* Y$_{4}$TaNb$_{3}$O$_{16}$ (R3): ML-r²SCAN+U Young's modulus E 171 GPa
* Sr$_{2}$Ag$_{4}$Sn$_{3}$Ge (P-4m2): ML-r2SCAN meta-GGA lowest plasmon excitation energy 11.4 eV
* Rh$_{4}$Pt$_{7}$Fe (P-3m1): ML-r2SCAN meta-GGA estimated SOC-corrected band gap 0.00 eV
* TiW$_{3}$(AsO$_{4}$)$_{6}$ (P1): ML-r²SCAN+U C33 87 GPa
* Ba$_{2}$MgAg (Cmcm): ML-r2SCAN meta-GGA intensity reflection coefficient at 633 nm 61.0 %
* GaSn4As5 (R3m): ML-r²SCAN+rVV10 effective mass of holes in the c direction 0.37 mₑ
* PbSeO3 (P21/m): ML-r2SCAN meta-GGA vibrational Helmholtz energy A$_{vib}$ at 1000 K -328 meV/atom
* Si$_{16}$H$_{9}$NO$_{2}$S (P-1): ML-r²SCAN+rVV10 shifted to the HSE06 gap direct absorption edge (α = 10 μm⁻¹) 2.75 eV
* MgRhRu2 (Cmmm): ML-r2SCAN meta-GGA T$_{lum}$ (film thickness 10 nm) 13.2 %
* Ti$_{2}$Pd$_{4}$SZn$_{3}$ (P-4m2): ML-r2SCAN meta-GGA unscreened Drude plasma frequency ħω_p 3.03 eV
* Ba$_{2}$In$_{3}$P$_{3}$Pb$_{8}$S$_{16}$O$_{6}$ (P-1): ML-r²SCAN+rVV10 and r²SCAN C13 23 GPa
* SrBiO$_{3}$ (C2/m): ML-r²SCAN + spin-orbit coupling spin-splitting coefficient α$_{CB}$ 0.0000 eV Å
* RuGa (P2$_{1}$3): ML-r2SCAN meta-GGA lowest plasmon excitation energy 20.0 eV
* ThMn$_{2}$Ge$_{2}$ (I4/mmm): ML-r2SCAN meta-GGA plasma frequency along the direction where it is highest 2.10 eV
* SrAl$_{2}$S$_{4}$ (Fddd), N$_\text{S}$ defect: ML-r²SCAN with HSE06 band edges (remark: further charges may be stable) transition level ε(0/-1) measured down from the CBM 3.39 eV
* Li$_{3}$Hf$_{3}$ZnGa$_{6}$Pd$_{3}$ (P-3m1): ML-r2SCAN meta-GGA plasma frequency along the direction where it is highest 4.11 eV